ML-DFT-r2SCAN predicts that YZnSi [Pnma] has an intrinsic resistivity at 300 K of 36 μΩ cm.
ML-DFT-r2SCAN predicts that La5Mo9N5 [P4/mmm, no. 123] has an intrinsic resistivity at 300 K of 50 μΩ cm.
ML-DFT-PBEsol predicts that Ti5Zn6Fe6Cu2 [R-3m, no. 166] has an intrinsic resistivity at 300 K of 59 μΩ cm.
ML-DFT-r2SCAN predicts that Pr4Zn3Pt5 [P-6m2, no. 187] has an intrinsic resistivity at 300 K of 52 μΩ cm.
ML-DFT-r2SCAN predicts that ScAl4C4 [P-3m1, no. 164] has an intrinsic resistivity at 300 K of 45 μΩ cm.
ML-DFT-PBEsol gives GaPd5Ni2 [I4/mmm, no. 139] an intrinsic resistivity at 300 K of 13 μΩ cm.
ML-DFT-r2SCAN gives MnFe6B2 [Immm, no. 71] an intrinsic resistivity at 300 K of 54 μΩ cm.
ML-DFT-PBEsol gives C15 PuIr2 an intrinsic resistivity at 300 K of 95 μΩ cm.